Output of a DFT surrogate (not calculations).

[ML-r2SCAN+rVV10] amorphous (SiO2)0.476(B2O3)0.177(BaO)0.305(La2O3)0.043 (remark: a learned potential made the glass): mass density = 3.66 g/cc
[ML-r2SCAN+rVV10] amorphous P17Te8Se46S29 (remark: a learned potential made the glass): mass density = 3.48 g/cc
[ML-DFT (r2SCAN)] amorphous Fe45Co27P28 (remark: a learned potential made the glass): mass density = 7.24 g/cc
[ML-r2SCAN+rVV10] amorphous Al0.64La0.36O0.734N0.51 (remark: a learned potential made the glass): mass density = 4.61 g/cc